Please note that all values here are machine-learned estimates of the indicated method's results, not actual calculations or measurements. Some random noise has been added.

The ML-estimated HSE06 number for the neutral-state binding energy of the defect formed when the V_Te defect captures an adsorbed vanadium atom in monolayer MoTe2 is 1.0 eV.
For reference, the ML-estimated HSE06 defect-defect binding energy for S occupying one O site and Se occupying one O site on neighbouring sites in crystalline InGaZnO4, with Ga and Zn ordered in rows (remark: all defects neutral) is about -0.58 eV.
In the case of the nearest-neighbour configuration of an interstitial Ti atom and a single Co atom replacing Sc in bixbyite Sc2O3, the binding energy (separated minus paired, all defects neutral) from ML-estimated HSE06 is 3.8 eV.
For a single Ag adatom as a nearest neighbour of one Ge atom in place of a host Mo atom in monolayer MoSe2, the ML-estimated HSE06 pair binding strength (energy by which the neutral pair lies below its separate neutral constituents) is 1.4 eV.
The ML-estimated HSE06 prediction for the pairing energy (isolated neutral defects minus neutral pair, positive if bound) of a pair of adjacent defects in litharge-type SnO comprising Li at an interstitial site and the Sb-on-O substitution is 0.9 eV.
ML-estimated HSE06 puts the neutral-pair binding energy for the N_O substitutional defect adjacent to a vacancy on the O sublattice in CeO2 at 1.7 eV.
ML-estimated HSE06 puts the pair binding energy for a complex of La occupying one Hf site and a single Pd interstitial at nearest-neighbour separation in Hf0.5Zr0.5O2 in hafnia's polar orthorhombic form, with Hf and Zr in alternate (001) planes (remark: all defects neutral) at 4.82 eV.
Turning to Ru at a site normally held by Ti adjacent to the Se_O substitutional defect in anatase TiO2, the ML-estimated HSE06 neutral-state binding energy amounts to about 1.4 eV.
For a system consisting of a single Sn atom replacing Mo and an extra F atom on the monolayer side by side in monolayer MoS2, the ML-estimated HSE06 defect-pair binding energy (all species neutral, positive for attraction) is 1.0 eV.
For a pair of adjacent defects in 4H-SiC comprising the V_C defect and a single Pd interstitial, ML-estimated HSE06 gives the pair binding energy (energy of the isolated neutral defects minus that of the neutral pair) as 6.57 eV.
When a pair of adjacent defects in zinc-blende ZnSe comprising the La_Zn substitutional defect and a single Br atom replacing Se is treated with ML-estimated HSE06, the neutral-pair binding energy (positive when the pair is more stable than its separate neutral parts) is 0.85 eV.
The pair binding energy (neutral charge states, negative if unbound) for the Co_i defect and the N-on-O substitution in adjacent positions in the ZrO2 (P21/c) lattice, according to ML-estimated HSE06, is 3.4 eV.
